Machine-learning estimates, not calculations

When P63/mmc Mg(0001) on Fm-3m ScB12(100) is calculated with surrogate r2SCAN+rVV10, the ideal work of separation is 2.47 J/m2.
When R-3m LiPb(10-11) on P42/n Zr3Ge(100) is calculated with surrogate r2SCAN+rVV10, the ideal work of separation is 2.12 J/m2.